{"formula": "GaAlN2", "sg": "I-42d", "case": "Mn on Al's site", "xc": "ML-HSE06", "remark": "further charges may be stable", "transition level above valence band (0/-1) [eV]": 2.1}
{"formula": "thallium chromium titanium sulfide Tl2Cr2TiS6", "sg": "P-31m", "xc": "ML-HSE06", "electronic permittivity": 9}